We used a machine-learned model to estimate what the named method would give for every value below; these are not calculations or measurements. Some random noise has been added.

Using ML-predicted r2SCAN+rVV10, we find that the work of separation after relaxation for TiAl(101) deposited over S at 0.38 monolayer coverage on TaN-ended Ta2N(11-21) (ε-Fe2N structure) (remark: this method has passed no lab check, and failed one on pairs that react) is about 1.40 J/m2.
The short answer is that the ML-predicted r2SCAN+rVV10 relaxed interfacial work of separation for a layer of Au(111) on a substrate of CeO2(110) (fluorite structure) with C impurities at 2.4e14 cm⁻² sandwiched between them (remark: this method failed a lab check: a work of adhesion's change between two substrates) is 1.2 J/m2.
As for the Bi(0001)-on-ZrSiO4(101) (zircon structure) interface carrying 9.5 atoms/nm² of Al (remark: not checked against measurements), the relaxed work of adhesion with ML-predicted r2SCAN comes out at 0.7 J/m2.
Based on ML-predicted r2SCAN, the relaxed work of adhesion for the Tl(0001)/ruthenium diboride-type OsB2(110) boundary decorated with C at 1/3 monolayer coverage (remark: not checked against measurements) is estimated at about 1.2 J/m2.
ML-predicted r2SCAN | an interface holding 4.1e14 N atoms per square centimetre between Sb(0001) and anti-CdI2-type Ta2C(01-11) (remark: not checked against measurements) | work of separation (relaxed, with the impurity staying on whichever surface gives the lower energy) | about 0.2 J/m²
Our ML-predicted r2SCAN+rVV10 estimate of the interfacial work of separation (both surfaces relaxed, impurity retained by the one that binds it more strongly) for the interface between Fe(110) and MnP-type NiGe(011) containing 6.5e14 O atoms per square centimetre (remark: this method has passed no lab check, and failed one on pairs that react) is 1.6 J/m².
In this work, the separation energy per unit area (after relaxation, impurity kept on the side that minimizes the energy) for Ir(111) on monazite-type LaPO4(001) with a sheet density of 4.4e14 Mg atoms per cm² between them (remark: this method failed a lab check: a work of adhesion's change between two substrates) at the ML-predicted r2SCAN+rVV10 level is 1.47 J/m2.
Using ML-predicted r2SCAN, we find that the film-substrate work of separation (including relaxation, with the impurity remaining on the surface where it is more stable) for an overlayer of In(101) on HfO2(001) (tetragonal zirconia structure) with 9.3e14 Mn atoms per square centimetre at the buried interface (remark: not checked against measurements) is 0.92 J/m².
What does ML-predicted r2SCAN+rVV10 give for the relaxed work of adhesion of Hf-ended aluminium diboride-type HfB2(0001) covered first with Cr at a dose of 3.4e14 cm^-2 and then with Al(111) (remark: this method has passed no lab check, and failed one on pairs that react)? about 3.5 J/m2.
We consider the interface between Cu(001) and TaN-ended Ta2N(-12-11) (ε-Fe2N structure) containing an amount of H equivalent to 0.31 ML (remark: this method has passed no lab check, and failed one on pairs that react), for which the ML-predicted r2SCAN+rVV10 relaxed separation energy per unit area is 2.8 J/m2.
Q: What is the ML-predicted r2SCAN interfacial work of separation for Hf-ended aluminium diboride-type HfB2(0001) covered first with a sheet density of 3.4e14 O atoms per cm² and then with Ru(0001) (remark: not checked against measurements)? A: 3.35 J/m².
The ML-predicted r2SCAN+rVV10 prediction for the relaxed separation work (lower of the values for leaving the impurity on the film or on the substrate) of the Bi(0001)-on-NiSi(011) (MnP structure) interface carrying an amount of F equivalent to 0.71 ML (remark: this method has passed no lab check, and failed one on pairs that react) is 0.37 J/m2.
The predicted relaxed separation energy per unit area for NiAl(110) in contact with MnP-type NiSi(111) across an interface containing 5.3e14 Ti atoms per square centimetre (remark: not checked against measurements), using ML-predicted r2SCAN, is 2.44 J/m².
